Estimated by a model fitted to DFT

formula, method, work of separation [J/m²]
L12 Ni3Si(110) grown on γ′-Cu3Al(001), estimated r2SCAN+rVV10, 4.2
hexagonal Mg(0001) grown on C15 LuIr2(110), estimated r2SCAN+rVV10, 3.2